Approximate values from a learned model for materials that may not exist:

ML-DFT-r2SCAN run on SrIn₂Ga₄SiP₈(100) (Imm2) finished: valence band maximum below the vacuum level = 5.1 eV
ML-DFT-r2SCAN run on ZnCo₃Cu₂SiSb₅S₁₁(311̄) (C2/m) finished: valence band maximum below the vacuum level = 5.0 eV